Provenance: each value below was estimated by a machine-learned model emulating the named method, and none was calculated or measured. Some random noise has been added.

The segregation energy (energy change on moving the dopant from inside the semiconductor to its most stable interface site) that surrogate r²SCAN assigns to interstitial Pd sitting between the ScPd2Ga film and the Ge(100) surface (remark: an idealized interface) is about -2.18 eV.
If surrogate HSE is used for As on Si's site next to Ba on Ge's site in zinc-blende SiGe (F-43m, an ordered alloy), the resulting E$_b$ (neutral defects, energy cost of separating the pair) is 1.9 eV.
The predicted pair binding energy for neutral pair from neutral constituents (positive if bound) for the hafnium-platinum pair (Hf<sub>i</sub>–Pt<sub>Si</sub>) in zinc blende Si<sub>0.5</sub>Ge<sub>0.5</sub> (ordered alloy), using surrogate HSE, is 1.5 eV.
The short answer is that the surrogate r²SCAN relaxed work of separation (impurity left on the energetically preferred surface) for the Sr(111)-on-N-terminated Ta2N(-12-11) interface carrying 2.9e14 atoms/cm² of C (remark: not checked against measurements) is 1.60 J/m^2.
If surrogate HSE is used for interstitial Fe next to interstitial Ti in Cu2O (Pn-3m), the resulting binding energy (positive if they attract) (between neutral defects) is 2.2 eV.
Next is interstitial Ni at the Nb (bcc)/Si(110) interface (remark: an idealized interface), where surrogate r²SCAN puts the interfacial dopant segregation energy at about -2.3 eV.
Within the surrogate HSE approximation, the binding energy E_b (isolated defects minus complex) for neutral pair from neutral constituents for Mo in an interstitial position adjacent to Zn in an interstitial position in diamond cubic Si (Fd-3m, cubic) takes the value about 1.30 eV.
The surrogate r²SCAN segregation energy for interstitial Sc where Ir2Si meets Si(110) (remark: an idealized interface) is -2.8 eV.
Going by surrogate r²SCAN, the segregation energy (final minus initial energy as the dopant leaves the semiconductor interior for the best interface site) for the Mo3Ga/Si(110) heterointerface hosting the W interstitial (remark: an idealized interface) should be about -2.9 eV.
Evaluating the interface segregation energy (referenced to the dopant inside the semiconductor, negative if the best interface site attracts it) for the Yb3Ge5 (AlB2 type with ordered vacancies)/Si(111) interface with one N atom in an interstitial position (remark: an idealized interface) with surrogate r²SCAN gives -2.0 eV.
For Cu(111) on Mo2N(001) with N at a dose of 3.7e14 cm^-2 where the two meet (remark: not checked against measurements), the surrogate r²SCAN work of separation (relaxed, with the impurity staying on whichever surface gives the lower energy) is 1.6 J/m^2.
